Output of a DFT surrogate for possibly hypothetical materials (not simulated directly):

With ML-r2SCAN+rVV10 on a learned potential's paths, we obtain for diffusion of interstitial Mg in Mg4Ga2O (I4/mmm) (ion charge: 2, path: the easiest) a migration energy barrier of 0.29 eV. With ML-r2SCAN+rVV10 on a learned potential's paths, we obtain for migration of the Cs vacancy in Cs2MnVS4 (Fddd) (ion charge: 1, path: the easiest) a migration energy barrier of 0.53 eV. With ML-r2SCAN on a learned potential's paths, we obtain for Cd migration by the interstitial mechanism in CdBe3Te4 (R3m) (charge: 2, path: the easiest) a migration energy barrier of 0.29 eV. With ML-r2SCAN on a learned potential's paths, we obtain for migration of the Ga vacancy in Ca2Ir3GaGe4 (P-4m2) (path: the easiest) a migration energy barrier of 1.30 eV. Calculations on migration of the Al vacancy in Ga3AlN4 (P-43m) (ion charge: 2, path: the easiest) with ML-r2SCAN on a learned potential's paths yield a migration energy barrier of 3.13 eV. With ML-HSE06 on a learned potential's paths, we obtain for Ag migration by the vacancy mechanism in Ag3SbTe4 (I-42m) (charge: 1, path: the easiest) a migration energy barrier of 0.51 eV. Calculations on migration of the O vacancy in Ba3Ca2O5 (Cm) (ion charge: 2, path: the easiest) with ML-HSE06 on a learned potential's paths yield a migration energy barrier of 0.70 eV. Calculations on diffusion of interstitial Zn in inverse spinel zinc orthostannate (P4_322) (ion charge: 2, path: the easiest) with ML-HSE06 on a learned potential's paths yield a migration energy barrier of 0.36 eV. Calculations on migration of the Cu vacancy in orthorhombic copper zinc silicon sulfide (ion charge: 1, path: the easiest) with ML-HSE06 on a learned potential's paths yield a migration energy barrier of 0.88 eV. With ML-HSE06 on a learned potential's paths, we obtain for diffusion of interstitial Ag in AgBiMo2O8 (C2/m) (ion charge: 1, path: the easiest) a migration energy barrier of 0.80 eV. Calculations on diffusion of interstitial Pa in Na3PaSe4 (Cmmm) (ion charge: 2, path: the easiest) with ML-r2SCAN+rVV10 on a learned potential's paths yield a migration energy barrier of 1.13 eV. Calculations on Zn migration by the vacancy mechanism in ZnO (Fm-3m) (charge: 2, path: the easiest) with ML-r2SCAN on a learned potential's paths yield a migration energy barrier of 0.87 eV.